Surrogate-model predictions

When a F–Fe defect pair (F_{O}–Fe_{Hf}) in monoclinic HfO2 is calculated with estimated DFT-HSE06, the E_bind (positive if bound) for neutral defects is 4.89 eV.

We ran ML-estimated DFT-HSE06 on Li on Ga's site next to Nb on Ga's site in wurtzite GaN (P63mc) and found that its E_bind (positive if bound) for Fermi level in the middle of the gap is 2.25 eV.

We ran ML-DFT-HSE06 on a Cd–Cl defect pair (Cd_{C}–Cl_{C}) in 4H-SiC (#186) and found that its E_bind (positive if bound) for Fermi level at the conduction band minimum is 0.46 eV.